Estimated by a model fitted to DFT

zinc-blende InP, vacancy-mediated Cl_P (V_P partner) in the -1 charge state by estimated r2SCAN -> rate-limiting migration barrier 2.23 eV